Estimates for ideal, clean interfaces

When ZnSnF<sub>6</sub> (01-12) on YTaO<sub>4</sub> (001) is calculated with ML-r²SCAN+rVV10, the work of interfacial separation is 1.2 J m-2.
We ran ML-r²SCAN+rVV10 on CoAl (100) on Cu (110) and found that its work of interfacial separation is 4.3 J m-2.